# Neural-network predictions (not first-principles results)

formula	symmetry	functional	remark	highest phonon wavenumber at q = 0 (without LO–TO splitting) [cm-1]
CsKU2O7	P4/mmm	ML-DFT-r2SCAN	without LO-TO splitting	800
Ga2Co8GdCe	Immm	ML-DFT-r2SCAN	without LO-TO splitting	303
LiGaSn2As4	I-4	ML-r²SCANh	without LO-TO splitting	369
Ti45Se16	C2/m	ML-DFT-r2SCAN	without LO-TO splitting	368
MoEu2Se5I3	R-3m	ML-r²SCAN+rVV10	without LO-TO splitting	264
Mg2BaN2	Pnma	ML-DFT-r2SCAN	without LO-TO splitting	577
Cs2PtH6	Fm-3m	ML-DFT-r2SCAN	without LO-TO splitting	2126
ZrH10W2C6O13	C2/m	ML-DFT-r2SCAN	without LO-TO splitting	3376